Formula	Functional	Remark	Mean coordination number (MCN)
melt-quenched amorphous Ta–Zr–Ti–N (47 at.% Ta, 31 at.% Zr, 12 at.% Ti and 10 at.% N)	ML-r2SCAN	a learned potential made the glass	12
a-Ga–Ta–B (55 at.% Ga, 20 at.% Ta and 25 at.% B)	ML-r2SCAN	a learned potential made the glass	9
a-Mo–Ta–Ti (48 at.% Mo, 33 at.% Ta and 19 at.% Ti)	ML-r2SCAN	a learned potential made the glass	13
a-W–Ca–Ni–Si (55 at.% W, 25 at.% Ca, 4 at.% Ni and 16 at.% Si)	ML-r2SCAN	a learned potential made the glass	12
a-Ti–W–B (56 at.% Ti, 11 at.% W and 33 at.% B)	ML-r2SCAN	a learned potential made the glass	12
melt-quenched amorphous Ge–Si–Te–Se (38 at.% Ge, 21 at.% Si, 25 at.% Te and 16 at.% Se)	ML-r2SCAN+rVV10	a learned potential made the glass	3
melt-quenched amorphous Ge–Si–Se (8 at.% Ge, 14 at.% Si and 78 at.% Se)	ML-r2SCAN+rVV10	a learned potential made the glass	2
melt-quenched amorphous As–Se (13 at.% As and 87 at.% Se)	ML-r2SCAN+rVV10	a learned potential made the glass	2